Machine-learning estimates, not calculations

## CdTe, interstitial Ge atom in the +2 charge state, zinc-blende
ML-predicted HSE06 results
kinetic barrier to long-range diffusion: 0.87 eV

## cubic CaF2, yttrium in place of one calcium atom beside antimony in place of one calcium atom
surrogate HSE06 results
remark: shallow levels aren't counted
ε(+2/0) − E_V: 6.08 eV

## bixbyite Y2O3, Ca on the Y sublattice as a nearest neighbour of the Co interstitial
ML-estimated HSE06 results
binding energy (Fermi level at the conduction band's bottom): -0.11 eV

## zinc-blende InP, complex of a vacancy left by a missing P atom and interstitial Na at nearest-neighbour separation
estimated HSE06 results
remark: shallow levels aren't counted
+2/0 level relative to the VBM: 0.8 eV

## h-BN, Fe substituting for B directly beside Mg at a site normally held by B
ML-predicted HSE06 results
equilibrium binding energy at the conduction band's bottom: -0.42 eV

## monoclinic ZrO2 in P21/c, Ca_Zr-Cu_Zr pair
ML-predicted HSE06 results
binding energy (positive if they attract) (Ca_Zr(-2) + Cu_Zr(-1) → Ca_Zr–Cu_Zr(-3)): 0.28 eV

## wurtzite ZnO in P63mc, nearest-neighbour pair of substitutional S on the O site and a single Be atom replacing Zn
surrogate HSE06 results
complex binding energy, Be_Zn(+1) + S_O(0) → Be_Zn–S_O(+1): 0.49 eV

## Cu2O, 0 state of diffusing S interstitials, cuprite
ML-estimated r2SCAN results
migration barrier: 0.5 eV

## C in Fd-3m, nearest-neighbor pair of a vacancy on the C site and Zn replacing a C atom
surrogate HSE06 results
binding energy associated with Zn_C(-2) + v_C(-1) → Zn_C–v_C(-3): 5.24 eV

## zinc-blende SiGe, Pt at a Si site beside C at a Ge site, an ordered alloy
ML-estimated HSE06 results
remark: shallow levels aren't counted
transition level above valence band (0/-1): 0.62 eV

## MgO in Fm-3m, As substituting for Mg next to F replacing an O atom
estimated HSE06 results
remark: shallow levels aren't counted
-1/-2 charge-state transition energy above the VBM: 6.37 eV

## Ir, vacancy-mediated S_Ir (V_Ir partner), fcc
estimated r2SCAN results
migration energy: 1.71 eV

## bixbyite In2O3, nearest-neighbor pair of Se substituting for O and P substituting for O
ML-HSE06 results
stabilization energy of the pair in P_O(+5) + Se_O(+2) → P_O–Se_O(+7): -1.67 eV

## InGaZnO4 in P2/m, substitutional Ge on the In site and Ba occupying one In site side by side, an ordered alloy
ML-HSE06 results
E_B (neutral): 2.86 eV

## hexagonal La2O3, Hf atom occupying a La site next to a Be interstitial
ML-estimated HSE06 results
binding energy (attraction positive) for Hf_La(+1) + Be_i(+2) → Hf_La–Be_i(+3): 0.31 eV

## wurtzite AlN in P63mc, one Mn atom in place of a host Al atom as a nearest neighbour of the Al monovacancy
estimated HSE06 results
binding energy (positive if they attract) (Mn_Al(-1) + v_Al(-2) → Mn_Al–v_Al(-3)): -0.01 eV

## quartz (SiO2) in P3221, F_O-K_i pair
ML-estimated HSE06 results
binding energy (positive if they attract) (F_O(+1) + K_i(+1) → F_O–K_i(+2)): -0.86 eV

## GaP in F-43m, interstitial silicon diffusion, zinc-blende, charge +1
surrogate r2SCAN results
migration barrier: 1.05 eV

## 2H-WSe2 in P63/mmc, Se substituting for W paired with one Mo atom in place of a host W atom at nearest-neighbour distance
surrogate HSE06 results
energy lowering upon pairing, Mo_W(0) + Se_W(-2) → Mo_W–Se_W(-2): -0.05 eV

## zircon, ZrSiO4, Ge_Zr-Y_Zr pair
surrogate HSE06 results
remark: shallow levels aren't counted
transition level above valence band (+1/0): 0.09 eV

## 4H-SiC in P63mc, Na on Si's site next to vanadium (V, which isn't a vacancy) on Si's site
ML-HSE06 results
binding energy for Na_{Si}^{0} + vanadium_{Si}^{+1} → (Na_{Si}–vanadium_{Si})^{+1} (positive = bound): 0.67 eV

## GaAs, Ga-site W with an adjacent Ga vacancy with charge -2, zinc-blende
surrogate r2SCAN results
migration barrier: 2.24 eV

## germanium, first-neighbour pair formed by interstitial F and an interstitial Co atom
ML-predicted HSE06 results
binding energy (positive if they attract) (Fermi level at the valence band's top): 0.28 eV

## Si, complex of substitutional Ga and interstitial vanadium
surrogate HSE results
Eb (positive if bound) for neutral defects: 1.64 eV

## monoclinic HfO2, complex of Si in place of one O atom and W substituting for Hf
ML-estimated HSE06 results
energy released by the reaction Si_O(+1) + W_Hf(+1) → Si_O–W_Hf(+2): 1.64 eV

## α-Al2O3 in R-3c, Zr on Al's site next to interstitial Fe
ML-HSE06 results
Fermi-level-dependent binding energy at mid-gap: -0.16 eV

## B3 AlAs, Be on Al's site next to Na on Al's site
surrogate HSE06 results
binding energy evaluated at the conduction band's bottom: -0.62 eV

## alpha-BeO, N atom occupying an O site next to a Ni interstitial
ML-estimated HSE06 results
binding energy (positive if they attract) (between neutral defects): 3.79 eV

## Ga2O3 in C2/m, Ar migration by the interstitial mechanism, β-phase, charge +2
surrogate r2SCAN results
diffusion barrier: 0.87 eV

## wurtzite GaN, In on Ga's site next to K on Ga's site
surrogate HSE06 results
binding energy (positive if they attract) (Fermi level at the valence band's top): -0.01 eV

## C-type Sc2O3, S on the O site paired with a Cr interstitial
ML-HSE06 results
binding energy for S_O(+2) + Cr_i(+3) → S_O–Cr_i(+5): -1.03 eV

## CuAu-type InGaAs2, Ti_In-V_As complex, an ordered alloy
surrogate HSE06 results
remark: shallow levels aren't counted
energy of the +2/0 transition below the conduction band bottom: 0.15 eV